These calculated values have been blurred a little, so none is exact.

Modelling a TaB<sub>2</sub>(0001) contact to SiS<sub>2</sub>(100) (remark: this method failed a lab check: a barrier's change between two metals on one substrate) with approximate r²SCAN+rVV10 with HSE06 band edges, one finds that the electron injection barrier is 2.31 eV.
[approximate r²SCAN+rVV10 with HSE06 band edges] The electron injection barrier for Fm-3m TaC(100) on P63/mmc WSe2(0001) (remark: this method failed a lab check: a barrier's change between two metals on one substrate) is about 0.04 eV.
What does approximate r²SCAN+rVV10 with HSE06 band edges give for the electron injection barrier of a Ti<sub>3</sub>AlC(110) contact to CaMg<sub>2</sub>Sb<sub>2</sub>(0001) (remark: this method failed a lab check: a barrier's change between two metals on one substrate)? about -0.3 eV.
Here the electron injection barrier for HfGe<sub>2</sub>/SiGe(110) is given by approximate r²SCAN with HSE06 band edges as 0.86 eV.
For a TiC(100) contact to SiO<sub>2</sub>(001) [I-42d] (remark: this method failed a lab check: a barrier's change between two metals on one substrate), approximate r²SCAN+rVV10 with HSE06 band edges gives the electron injection barrier as about 3.90 eV.
With exchange and correlation described by approximate r²SCAN+rVV10 with HSE06 band edges, the electron injection barrier for a PdCoO<sub>2</sub>(0001) contact to Ge<sub>2</sub>Sb<sub>2</sub>Te<sub>5</sub>(0001) (remark: this method failed a lab check: a barrier's change between two metals on one substrate) is about -0.25 eV.
With exchange and correlation described by approximate r²SCAN+rVV10 with HSE06 band edges, the electron injection barrier for a NbO(100) contact to monoclinic Ga<sub>2</sub>O<sub>3</sub>(100) (remark: this method failed a lab check: a barrier's change between two metals on one substrate) is about -0.67 eV.
The approximate r²SCAN+rVV10 with HSE06 band edges number for the electron injection barrier of NiAl(110) on top of Ta<sub>3</sub>N<sub>5</sub>(011) (pseudobrookite structure) is 0.44 eV.
Our approximate r²SCAN with HSE06 band edges estimate of the electron injection barrier for MgCu<sub>2</sub>/AlGaN<sub>2</sub>(000-1) (remark: this method failed its lab check) is about 1.98 eV.
In the case of a Ni<sub>5</sub>Ge<sub>3</sub>(110) contact to triclinic HfZrO<sub>4</sub>(101) [baddeleyite (-101)] (remark: this method failed a lab check: a barrier's change between two metals on one substrate), the electron injection barrier from approximate r²SCAN+rVV10 with HSE06 band edges is about 1.59 eV.
In this work, the electron injection barrier for V(110) on top of Sr<sub>2</sub>TiO<sub>4</sub>(001) (K2NiF4 structure) at the approximate r²SCAN+rVV10 with HSE06 band edges level is -0.12 eV.
Using approximate r²SCAN+rVV10 with HSE06 band edges, we find that the electron injection barrier for P42/mnm MoO2(001) on R-3m CdCN2(01-12) (remark: this method failed a lab check: a barrier's change between two metals on one substrate) is about 0.81 eV.
At the approximate r²SCAN+rVV10 with HSE06 band edges level, the electron injection barrier for an In(101) contact to Mg<sub>4</sub>Nb<sub>2</sub>O<sub>9</sub>(0001) (remark: this method failed a lab check: a barrier's change between two metals on one substrate) is 1.42 eV.
The predicted electron injection barrier for NbB<sub>2</sub>/Ge(001) (remark: this method failed its lab check), using approximate r²SCAN with HSE06 band edges, is about 0.57 eV.
The approximate r²SCAN with HSE06 band edges result for the electron injection barrier of Hf<sub>2</sub>Ga/AlN(10-10) (remark: this method failed its lab check) is about 2.2 eV.
Density functional theory with approximate r²SCAN+rVV10 with HSE06 band edges puts the electron injection barrier for a NdSe(100) contact to InGaAs<sub>2</sub>(001) [zincblende (100)] (remark: this method failed a lab check: a barrier's change between two metals on one substrate; 4f levels left out) at about -0.1 eV.
For TiCu<sub>2</sub>Al/ZnTe(110) (remark: this method failed its lab check), the approximate r²SCAN with HSE06 band edges electron injection barrier is about 1.0 eV.
